# Learned estimates of DFT results

ML-r²SCAN+rVV10 predicts that Pm-3m LuMg(100) on Ia-3 Gd2O3(110) (remark: this method failed a lab check) has an interfacial work of separation of 1.89 J/m2.
ML-r²SCAN+rVV10 predicts that hexagonal Nb2GaC(0001)/cubic NiMnSb(111) (remark: this method failed a lab check) has an interfacial work of separation of 3.72 J/m2.
ML-r²SCAN+rVV10 predicts that tetragonal AcOCl(001)/tetragonal ZrO2(001) (remark: this method failed a lab check) has an interfacial work of separation of 0.68 J/m2.
ML-r²SCAN+rVV10 predicts that monoclinic Y2Si2O7(110)/tetragonal PtS(101) (remark: this method failed a lab check) has an interfacial work of separation of 0.89 J/m2.
ML-r²SCAN+rVV10 gives hexagonal Zr5Al3C(10-10)/cubic Ge(110) (remark: this method failed a lab check) an interfacial work of separation of 2.54 J/m2.
ML-r²SCAN+rVV10 gives tetragonal CrO2(100)/tetragonal V3B2(100) (remark: this method failed a lab check) an interfacial work of separation of 4.90 J/m2.
ML-r²SCAN+rVV10 gives monoclinic Ta6S(001)/cubic AlP(110) (remark: this method failed a lab check) an interfacial work of separation of 2.86 J/m2.
ML-r²SCAN+rVV10 gives P4/mmm CuAu(001) on Pbcn MgTe2O5(110), fit 2 (remark: this method failed a lab check) an interfacial work of separation of 1.40 J/m2.
ML-r²SCAN+rVV10 gives cubic HgF2(100)/monoclinic Li3TaO4(001) (remark: this method failed a lab check) an interfacial work of separation of 1.44 J/m2.
ML-r²SCAN+rVV10 predicts that cubic LuN(100)/cubic YMg(100) (remark: this method failed a lab check) has an interfacial work of separation of 1.59 J/m2.
ML-r²SCAN+rVV10 gives trigonal CaI2(0001)/cubic Nb3Sn(110) (remark: this method failed a lab check) an interfacial work of separation of 0.71 J/m2.
ML-r²SCAN+rVV10 gives rhombohedral YOF(0001)/tetragonal Sr2TiO4(001), fit 2 (remark: this method failed a lab check) an interfacial work of separation of 0.47 J/m2.
ML-r²SCAN+rVV10 gives cubic MgS(100)/rhombohedral CuRhO2(01-12) (remark: this method failed a lab check) an interfacial work of separation of 1.20 J/m2.
ML-r²SCAN+rVV10 gives orthorhombic NiSi(111)/cubic Co(100) (remark: this method failed a lab check) an interfacial work of separation of 4.07 J/m2.
ML-r²SCAN+rVV10 gives cubic BaS(100)/trigonal BaMg2As2(0001) (remark: this method failed a lab check) an interfacial work of separation of 0.75 J/m2.
ML-r²SCAN+rVV10 predicts that hexagonal CdS(11-20)/trigonal BaZnO2(10-10) (remark: this method failed a lab check) has an interfacial work of separation of 1.09 J/m2.
ML-r²SCAN+rVV10 predicts that Cmcm ScSi(010) on Fddd Sc2S3(001), fit 2 (remark: this method failed a lab check) has an interfacial work of separation of 1.22 J/m2.
ML-r²SCAN+rVV10 predicts that orthorhombic V2MoO8(010)/hexagonal Dy(0001), fit 4 (remark: this method failed a lab check) has an interfacial work of separation of 4.86 J/m2.
ML-r²SCAN+rVV10 predicts that rhombohedral CsICl2(01-12)/cubic CoAl(110) (remark: this method failed a lab check) has an interfacial work of separation of 1.42 J/m2.
ML-r²SCAN+rVV10 gives hexagonal NbSe2(0001)/hexagonal TiB2(10-11) (remark: this method failed a lab check) an interfacial work of separation of 1.32 J/m2.
ML-r²SCAN+rVV10 gives orthorhombic BeSiN2(100)/trigonal AlAsO4(0001) (remark: this method failed a lab check) an interfacial work of separation of 2.31 J/m2.
ML-r²SCAN+rVV10 predicts that cubic YMg(110)/tetragonal NbRu(101) (remark: this method failed a lab check) has an interfacial work of separation of 3.17 J/m2.
ML-r²SCAN+rVV10 predicts that P-6m2 LiPd(10-10) on I-43d Sc4C3(100) (remark: this method failed a lab check) has an interfacial work of separation of 2.71 J/m2.
ML-r²SCAN+rVV10 gives trigonal MgBr2(0001)/hexagonal Zr(10-10), fit 3 (remark: this method failed a lab check) an interfacial work of separation of 0.56 J/m2.
ML-r²SCAN+rVV10 predicts that orthorhombic Ti9Se2(010)/orthorhombic SrZnO2(100) (remark: this method failed a lab check) has an interfacial work of separation of 1.88 J/m2.
ML-r²SCAN+rVV10 predicts that rhombohedral Ni3Se2(01-12)/tetragonal V8N(210) (remark: this method failed a lab check) has an interfacial work of separation of 3.95 J/m2.
ML-r²SCAN+rVV10 gives orthorhombic ZrPtGe(001)/hexagonal Hf2N2S(0001) (remark: this method failed a lab check) an interfacial work of separation of 1.96 J/m2.
ML-r²SCAN+rVV10 predicts that trigonal Tm2O2S(0001)/monoclinic Zn3Mo2O9(001) (remark: this method failed a lab check) has an interfacial work of separation of 1.25 J/m2.
ML-r²SCAN+rVV10 gives cubic Mo3Ge(111)/cubic LaRu2(111) (remark: this method failed a lab check) an interfacial work of separation of 4.09 J/m2.
ML-r²SCAN+rVV10 gives cubic CoSi2(110)/orthorhombic SrCaSi(001) (remark: this method failed a lab check) an interfacial work of separation of 1.85 J/m2.
ML-r²SCAN+rVV10 predicts that cubic AlP(110)/cubic Na2S(111) (remark: this method failed a lab check) has an interfacial work of separation of 0.31 J/m2.
ML-r²SCAN+rVV10 predicts that Fm-3m Na2Se(111) on Ia-3 In2O3(100), fit 3 (remark: this method failed a lab check) has an interfacial work of separation of 1.37 J/m2.